# Approximate values from a learned model for real and hypothetical materials (not first-principles results)

According to ML-r2SCAN meta-GGA, orthorhombic WAg6Cu5 (Cmmm) has an ε″ (interband, 0.5 eV) of 78.
According to ML-r2SCAN meta-GGA, tetragonal TaIn4PdAu10 (I4) has an ε″ (interband, 0.5 eV) of 108.